# A fitted model's guesses for possibly hypothetical materials (not simulated directly)

We ran ML-r2SCAN+rVV10 on amorphous Ag21Te68Se11 (remark: a learned potential made the glass) and found that its per-atom formation energy is 0.1 eV/atom.